A fitted model's guesses for real and hypothetical materials (not simulated directly).

ML-r2SCAN+U shifted to the HSE06 gap run on Ba4GdCr6MoO20 [No. 2] finished: birefringence at long wavelengths = 0.229